Output of a DFT surrogate.

- monoclinic YCBr [C2/m, monoclinic]: ML-r2SCAN+rVV10 bulk modulus 33.9 GPa
- Cs3Y2TmZn3Se9 [P-1]: ML-r2SCAN+rVV10 bulk modulus 33.1 GPa